formula  space group  method  remark  result
Ce(NbO3)4  P1  ML-DFT-HSE06  -  predicted band gap 3.4 eV
hexagonal Co(0001)/Ru2B3(10-12), lattice match 4  -  ML-r²SCAN+rVV10  this method failed a lab check  work of separation 4.4 J/m²